Estimates for ideal, clean interfaces

surrogate r2SCAN+rVV10 predicts that an YB₁₂(110) [Fm-3m]/GeSe(001) [Pnma] junction (remark: this method failed a lab check: work of separation) has a work of interfacial separation of 1.2 J/m^2. surrogate r2SCAN+rVV10 gives an YZn(110) [Pm-3m]/InTaO₄(010) [P2/c] junction (remark: this method failed a lab check: work of separation) a work of interfacial separation of 2.75 J/m^2.